Estimates for ideal, clean interfaces

ML-estimated r2SCAN+rVV10 gives a film of copper indium oxide (11-20) on NaRhO2(0001) a work of separation W_sep of 1.19 J m-2.

ML-estimated r2SCAN+rVV10 predicts that a film of niobium digermanide (10-10) on Ni3Ge(110) has a work of separation W_sep of 4.36 J m-2.

ML-estimated r2SCAN+rVV10 gives a film of Co2MnGa(100) on SrMg(100) a work of separation W_sep of 3.02 J m-2.

ML-estimated r2SCAN+rVV10 gives a film of TbZn(100) on KPrO2(10-14) (remark: this method failed a lab check: work of separation) a work of separation W_sep of 1.09 J m-2.

ML-estimated r2SCAN+rVV10 predicts that a platinum(001)/tungsten dioxide (100) (tugarinovite type) stack (remark: this method has passed no lab check, and failed one on pairs that react) has a work of separation W_sep of 2.26 J m-2.

ML-estimated r2SCAN+rVV10 predicts that I-42m V3S(100) on I4/mmm Na4OI2(001) (remark: this method failed a lab check: work of separation) has a work of separation W_sep of 0.76 J m-2.

ML-estimated r2SCAN+rVV10 gives a film of AgLaOS(001) on barium stannate (110) a work of separation W_sep of 1.01 J m-2.

ML-estimated r2SCAN+rVV10 gives a film of vanadium(110) on potassium fluoride (100) (remark: this method failed a lab check: work of separation) a work of separation W_sep of 0.45 J m-2.

ML-estimated r2SCAN+rVV10 predicts that Fm-3m Co2FeSi(111) on P6222 TaGe2(10-10) has a work of separation W_sep of 4.42 J m-2.

ML-estimated r2SCAN+rVV10 predicts that a film of LiC(112) on lanthanum copper oxyselenide (100) has a work of separation W_sep of 0.75 J m-2.

ML-estimated r2SCAN+rVV10 predicts that a film of TmIn3(110) on yttrium orthovanadate (100) (remark: this method failed a lab check: work of separation) has a work of separation W_sep of 1.35 J m-2.

ML-estimated r2SCAN+rVV10 predicts that P-3m1 TiS2(0001) on P-31m InSiTe3(0001) has a work of separation W_sep of 0.3 J m-2.

ML-estimated r2SCAN+rVV10 predicts that a film of palladium monosilicide (011) on strontium orthotitanate (001) (remark: this method failed a lab check: work of separation) has a work of separation W_sep of 1.18 J m-2.

ML-estimated r2SCAN+rVV10 gives a film of Ti5Te4(110) on V3B4(001) a work of separation W_sep of 2.36 J m-2.

ML-estimated r2SCAN+rVV10 predicts that R-3m Bi(0001) on Im-3m Nb(110) has a work of separation W_sep of 1.47 J m-2.

ML-estimated r2SCAN+rVV10 gives a film of indium(101) on HoTl(100) a work of separation W_sep of 2.09 J m-2.

ML-estimated r2SCAN+rVV10 predicts that Im-3m Ir3Ge7(110) on Pnma YF3(010) (remark: this method failed a lab check: work of separation) has a work of separation W_sep of 0.52 J m-2.

ML-estimated r2SCAN+rVV10 predicts that a film of hafnium ditelluride (0001) on Gd2BiO2(101) has a work of separation W_sep of 0.61 J m-2.

ML-estimated r2SCAN+rVV10 gives a film of PdCu3(110) on lithium nitride (10-10) (remark: this method failed a lab check: work of separation) a work of separation W_sep of 1.91 J m-2.

ML-estimated r2SCAN+rVV10 gives a film of scandium antimonide (100) on MgRh2O4(100) (remark: this method failed a lab check: work of separation) a work of separation W_sep of 3.16 J m-2.

ML-estimated r2SCAN+rVV10 gives a film of tantalum diboride (10-12) on MnGa(001) a work of separation W_sep of 4.47 J m-2.

ML-estimated r2SCAN+rVV10 predicts that a film of molybdenum(110) on Nb3B2(110) has a work of separation W_sep of 6.66 J m-2.

ML-estimated r2SCAN+rVV10 gives a bismuth(0001)/Mg-terminated magnesium diboride (0001) (aluminium diboride type) stack (remark: this method has passed no lab check, and failed one on pairs that react) a work of separation W_sep of 0.98 J m-2.

ML-estimated r2SCAN+rVV10 gives a film of lead sesquioxide (10-1) on bismuth oxyselenide (103) a work of separation W_sep of 0.83 J m-2.